Q: What does ML-DD-RSH-CAM give for a substitutional potassium impurity at the barium site (KBa) in Ba2Sn3O8 (C2/m, no. 12) (remark: further charges may be stable)?
A: The ε(+1/0) − Ev is 1.6 eV.

Task: estimate the ML-r²SCAN with HSE06 band edges result for interstitial H in AgZnVO4 (Pmmn) (remark: further charges may be stable).
Answer: ε(+1/0) − Ev 2.4 eV

Task: estimate the ML-r²SCAN+rVV10 with HSE06 band edges result for a substitutional chlorine impurity at the oxygen site (ClO) in Li2ZrTeO6 (R3, no. 146) (remark: further charges may be stable).
Answer: ε(+1/0) − Ev 3.9 eV

Task: estimate the ML-r²SCAN with HSE06 band edges result for a substitutional fluorine impurity at the oxygen site (FO) in BaMoO4 (I4_1/a, no. 88) (remark: further charges may be stable).
Answer: ε(+1/0) − Ev 4.0 eV

Q: What does ML-HSE06 give for a silver-on-indium antisite (AgIn) in Ag2InDyO4 (P-3m1, no. 164) (remark: further charges may be stable; 4f levels left out)?
A: The ε(+1/0) − Ev is 0.1 eV.

Task: estimate the ML-HSE06 result for Eu on Na's site in NaPbB5O9 (P21/c) (remark: further charges may be stable).
Answer: ε(+1/0) − Ev 5.1 eV

Q: What does ML-HSE06 give for a substitutional aluminum impurity at the beryllium site (AlBe) in Be2CdZnS4 (I-42m, no. 121) (remark: further charges may be stable)?
A: The ε(+1/0) − Ev is 3.7 eV.

Q: What does ML-r²SCAN with HSE06 band edges give for a substitutional osmium impurity at the indium site (OsIn) in ordered In0.75Ga0.25P (P-43m, no. 215) (remark: further charges may be stable)?
A: The ε(+1/0) − Ev is 0.9 eV.